compound; symmetry; theory; average sound velocity [km s⁻¹]
Ca2Zr2GeN2; P-3; ML-r2SCAN; 3.92
CaGaCu5Pd2Pt; Immm; ML-r2SCAN; 2.48